{"formula": "columbite magnesium niobate (010)/ferroelectric orthorhombic hafnium oxide (110) interface, fit 3", "xc": "ML-r²SCAN+rVV10", "remark": "this method failed a lab check", "W_sep [J m⁻²]": 2.24}
{"formula": "rhombohedral nickel(II) sulfide (02-21)/cubic germanium (110) interface, fit 2", "xc": "ML-r²SCAN+rVV10", "remark": "this method failed a lab check", "W_sep [J m⁻²]": 1.47}
{"formula": "cubic rubidium sulfide (110)/rhombohedral CaGa2As2 (10-14) interface", "xc": "ML-r²SCAN+rVV10", "remark": "this method failed a lab check", "W_sep [J m⁻²]": 0.62}
{"formula": "cubic argon (100)/tin selenide (100) (Pnma) interface", "xc": "ML-r²SCAN+rVV10", "remark": "this method failed a lab check", "W_sep [J m⁻²]": 0.12}
{"formula": "η′-Cu6Sn5 (001)/tetragonal magnesium silicon arsenide (110) interface", "xc": "ML-r²SCAN+rVV10", "remark": "this method failed a lab check", "W_sep [J m⁻²]": 1.16}
{"formula": "P4mm PbTiO3(100) on P-62m Pd2Si(10-10)", "xc": "ML-r²SCAN+rVV10", "remark": "this method failed a lab check", "W_sep [J m⁻²]": 1.57}
{"formula": "Cmcm ScGe(001) on R-3m CuAlO2(01-12)", "xc": "ML-r²SCAN+rVV10", "remark": "this method failed a lab check", "W_sep [J m⁻²]": 1.09}
{"formula": "hexagonal hafnium diboride (10-11)/hexagonal molybdenum ditelluride (0001) interface", "xc": "ML-r²SCAN+rVV10", "remark": "this method failed a lab check", "W_sep [J m⁻²]": 0.75}
{"formula": "trigonal magnesium iodide (0001)/hexagonal beryllium (0001) interface", "xc": "ML-r²SCAN+rVV10", "remark": "this method failed a lab check", "W_sep [J m⁻²]": 0.24}
{"formula": "orthorhombic Pd3B (110)/trigonal CaMg2As2 (10-11) interface", "xc": "ML-r²SCAN+rVV10", "remark": "this method failed a lab check", "W_sep [J m⁻²]": 1.73}
{"formula": "P63/mmc C(0001) on I4/mmm KAgO(110)", "xc": "ML-r²SCAN+rVV10", "remark": "this method failed a lab check", "W_sep [J m⁻²]": 0.28}
{"formula": "R-3m Bi(01-12) on Fd-3m ZnGa2O4(110)", "xc": "ML-r²SCAN+rVV10", "remark": "this method failed a lab check", "W_sep [J m⁻²]": 0.62}